Estimated by a model fitted to DFT

ML-predicted r2SCAN+rVV10 run on hcp Lu(0001)/hexagonal Tc(10-10) interface finished: W_sep = 4.1 J/m2
ML-predicted r2SCAN+rVV10 run on L12 ThRh3(110)/orthorhombic Si2CN4(100) interface (remark: this method failed a lab check: work of separation) finished: W_sep = 2.1 J/m2
ML-predicted r2SCAN+rVV10 run on P63/mmc Co(0001) on Fm-3m TiC(100) finished: W_sep = 3.5 J/m2
ML-predicted r2SCAN+rVV10 run on monoclinic TaAs2(20-1)/tetragonal Ni3P(110) interface finished: W_sep = 2.1 J/m2
ML-predicted r2SCAN+rVV10 run on δ-NbN(100)/tetragonal PtS(001) interface (remark: this method failed a lab check: work of separation) finished: W_sep = 1.1 J/m2
ML-predicted r2SCAN+rVV10 run on orthorhombic NiGe(101)/cubic ZnSe(111)A interface (remark: this method failed a lab check: work of separation) finished: W_sep = 1 J/m2
ML-predicted r2SCAN+rVV10 run on trigonal Ti2O(0001)/monoclinic HfZrO4(10-2) [ferroelectric hafnia (210)] interface (remark: this method failed a lab check: work of separation) finished: W_sep = 2.7 J/m2
ML-predicted r2SCAN+rVV10 run on tetragonal Ba2ZnN2(101)/cubic Na2S(111) interface finished: W_sep = 0.6 J/m2
ML-predicted r2SCAN+rVV10 run on cubic Si(111)/wurtz-stannite Cu2CdSiSe4(010) interface finished: W_sep = 1.2 J/m2
ML-predicted r2SCAN+rVV10 run on orthorhombic CoGe2(110)/α-SrBr2(001) interface (remark: this method failed a lab check: work of separation) finished: W_sep = 0.6 J/m2
ML-predicted r2SCAN+rVV10 run on Fd-3m SrPd2(111) on Pnma GdScO3(110) (remark: this method failed a lab check: work of separation) finished: W_sep = 1.6 J/m2
ML-predicted r2SCAN+rVV10 run on tetragonal FePt(100)/tetragonal Fe2B(001) interface finished: W_sep = 4.8 J/m2
ML-predicted r2SCAN+rVV10 run on Fm-3m LaS(100) on P63/mmc InGaO3(11-20) (remark: this method failed a lab check: work of separation) finished: W_sep = 2.5 J/m2